trigonal La2O2S(0001)/hexagonal YSF(0001) heterojunction; ML-r²SCAN+rVV10 with HSE06 band edges; hole barrier from La2O2S into YSF 0.1 eV
Dy2Cu2Si [C2/c]; ML-r²SCAN; B_0 90 GPa
Ga2Ca3N4 [#64]; ML-r²SCAN; electron band mass 0.3 m_0
Ga(010) on NbB(111) (CrB structure); ML-r²SCAN+rVV10 (remark: this method failed a lab check); ideal work of separation (W_sep) 2.8 J m⁻²
AlZnLiTeO6(010) [#33], from the bulk band edges; ML-r²SCAN; ionization energy 7.9 eV
amorphous Al0.77B0.16La0.07O1.5; ML-r²SCAN+rVV10 (remark: a learned potential made the glass); formation energy E_f -3.2 eV/atom
GaAs/Al0.5Ga0.5As0.3125Sb0.6875 heterojunction, pseudomorphic on Al0.6875Ga0.3125P(001); ML-HSE06 + spin-orbit coupling (remark: this method failed a lab check); hole barrier from GaAs into Al0.5Ga0.5As0.3125Sb0.6875 -0.7 eV
Ni3Cu3B2(110) [#82]; an ML model of the study of adsorption in HSE06+D4 (starting from r²SCAN+rVV10's structures); energy of adsorption of oxygen from D4-corrected HSE06 -0.1 eV
In0.25Ga0.75N/In0.0625Al0.9375N heterojunction, pseudomorphic on ZnO(0001); ML-HSE06 + spin-orbit coupling (remark: this method failed a lab check); hole barrier from In0.25Ga0.75N into In0.0625Al0.9375N 0.7 eV
VTiF6 [#162]; ML-r²SCAN+U+rVV10; electron band mass 6 m_0
WMoO6 [Amm2]; ML-r²SCAN (remark: without LO-TO splitting); highest Γ-point phonon frequency 1023 cm⁻¹
Ba3WO6 [C2/m], at 300 K; ML-r²SCAN; monoisotopic lattice thermal conductivity 1.2 W/m-K
TmInGe [Cmcm]; ML-r²SCAN; ρ(300 K) 23 μΩ cm
RhIn2Hf6 [#38]; ML-r²SCAN; plasma energy 3.3 eV
amorphous Ge11Si54S35; ML-r²SCAN+rVV10 (remark: a learned potential made the glass); mass per unit volume 2.6 g/cc
Pt4P2S(01-18) [#166]; ML-r²SCAN; WF 5.2 eV